# A fitted model's guesses for known or invented materials (not calculations)

Calculations on tetragonal PbBa4Se5 (space group I4/m, no. 87) with ML-r2SCAN+rVV10 shifted to the HSE06 gap yield a refractive index at 589 nm (along c) of 2.64.